Task: estimate the ML-HSE06 with spin–orbit coupling result for the In₀.₃₇₅Ga₀.₆₂₅As₀.₀₆₂₅Sb₀.₉₃₇₅/AlₓGa₁₋ₓSb (x = 0.0625) heterojunction, pseudomorphic on AlAs₀.₂₅Sb₀.₇₅(001) (remark: this method failed a lab check).
Answer: valence band lineup (first layer measured from the second layer) 0.12 eV